Approximate values: calculated results with some random noise added.

For a system consisting of diffusion of interstitial iron in β-trisilicon tetranitride (No. 176, charge state +1, unpaired electrons: 3), the approximate r²SCAN migration energy barrier along the [0 0 1] direction is 0.72 eV.
If approximate r²SCAN is used for Al migration by the vacancy mechanism in Mo (Im-3m, bcc, on Mo's site, paired with a vacancy of Mo), the resulting migration barrier in all three dimensions is 1.63 eV.
Here the migration barrier in all three dimensions for vacancy-mediated indium diffusion on the germanium sublattice in germanium (charge state -1) (remark: At the lowest form or the saddle a carrier is only weakly bound, and spreads over much of the supercell) is given by approximate HSE06 as about 1.67 eV.
The approximate r²SCAN functional places the migration energy barrier along the [0 0 1] direction for F migration by the interstitial mechanism in Ru (P63/mmc, hcp) at about 0.42 eV.
For diffusion of interstitial carbon in tetragonal strontium titanium trioxide (No. 140, charge state +4), approximate r²SCAN gives the migration barrier in all three dimensions as about 2.33 eV.
What does approximate r²SCAN give for the migration energy barrier along the [0 0 1] direction of Ti migration by the interstitial mechanism in SnO2 (P42/mnm, rutile, charge +3, unpaired electrons: 1) (remark: At the lowest form or the saddle a carrier is only weakly bound, and spreads over much of the supercell)? about 0.48 eV.
Property: migration energy barrier E_m parallel to the (0 0 1) plane; system: diffusion of interstitial tungsten in rutile tin(IV) oxide (No. 136, charge state +3, unpaired electrons: 1) (remark: r2SCAN's barrier changed by +0.36 eV from the smaller supercell to the larger, so it may not be converged in the cell's size; In r2SCAN, at the lowest form, a mostly filled level lies 0.40 eV above the host's conduction edge, so with that method's gap the defect may not hold this charge there); approximate r²SCAN value: 1.19 eV.
Entry for diffusion of interstitial platinum in 4H-carborundum (No. 186, charge state 0): approximate HSE06 migration energy barrier E_m parallel to the (0 0 1) plane = about 0.85 eV.
The migration energy barrier along the [1 2 1̄] direction for diffusion of interstitial boron in rhombohedral lithium metatantalate (No. 161, charge state +3), according to approximate HSE06, is 1.1 eV.
Turning to Ca migration by the interstitial mechanism in BeO (P63mc, wurtzite, charge +2) (remark: r2SCAN's barrier changed by +0.30 eV from the smaller supercell to the larger, so it may not be converged in the cell's size), the approximate r²SCAN migration energy barrier E_m parallel to the (0 0 1) plane amounts to about 2.1 eV.
